# Machine-learning estimates for materials that may not exist (not calculations)

amorphous Ge17Sb9Te74 | ML-r2SCAN+rVV10 (remark: a learned potential made the glass) | density 5.58 g cm⁻³
amorphous Fe-Al-Si (18 at.% Al and 16 at.% Si, balance Fe) | ML-DFT (r2SCAN) (remark: a learned potential made the glass) | density 6.25 g cm⁻³
amorphous As-Se-Sb-Ge (34 at.% Se, 20 at.% Sb and 8 at.% Ge, balance As) | ML-r2SCAN+rVV10 (remark: a learned potential made the glass) | density 4.98 g cm⁻³
amorphous Te-In-Ge-La (41 at.% In, 8 at.% Ge and 5 at.% La, balance Te) | ML-r2SCAN+rVV10 (remark: a learned potential made the glass) | density 5.94 g cm⁻³
amorphous Co-Zr (5 at.% Zr, balance Co) | ML-DFT (r2SCAN) (remark: a learned potential made the glass) | density 8.75 g cm⁻³
amorphous Ag-Te-Ti (33 at.% Te and 5 at.% Ti, balance Ag) | ML-r2SCAN+rVV10 (remark: a learned potential made the glass) | density 8.20 g cm⁻³
amorphous As-Te-Ge (37 at.% Te and 15 at.% Ge, balance As) | ML-r2SCAN+rVV10 (remark: a learned potential made the glass) | density 5.17 g cm⁻³
amorphous Si-Sn-Se-Sb (15 at.% Sn, 12 at.% Se and 12 at.% Sb, balance Si) | ML-r2SCAN+rVV10 (remark: a learned potential made the glass) | density 4.31 g cm⁻³
amorphous tantalum aluminum silicon strontium oxide (Ta0.33Al0.3Si0.23Sr0.14O1.875) | ML-r2SCAN+rVV10 (remark: a learned potential made the glass) | density 4.91 g cm⁻³
amorphous Ni-Fe-B (40 at.% Fe and 15 at.% B, balance Ni) | ML-DFT (r2SCAN) (remark: a learned potential made the glass) | density 8.00 g cm⁻³
amorphous Se-Ti (36 at.% Ti, balance Se) | ML-r2SCAN+rVV10 (remark: a learned potential made the glass) | density 4.46 g cm⁻³
amorphous aluminum barium strontium hafnium oxide (Al0.4Ba0.3Sr0.22Hf0.08O1.28) | ML-r2SCAN+rVV10 (remark: a learned potential made the glass) | density 4.74 g cm⁻³
amorphous Al71Se18Ti11 oxide | ML-r2SCAN+rVV10 (remark: a learned potential made the glass) | density 3.61 g cm⁻³
amorphous Sb40Ge15Se45 | ML-r2SCAN+rVV10 (remark: a learned potential made the glass) | density 5.26 g cm⁻³
amorphous tin germanium gallium aluminum oxide (Sn0.49Ge0.26Ga0.17Al0.08O1.875) | ML-r2SCAN+rVV10 (remark: a learned potential made the glass) | density 5.62 g cm⁻³
amorphous tantalum yttrium lanthanum oxide (Ta0.64Y0.23La0.13O2.14) | ML-r2SCAN+rVV10 (remark: a learned potential made the glass) | density 7.26 g cm⁻³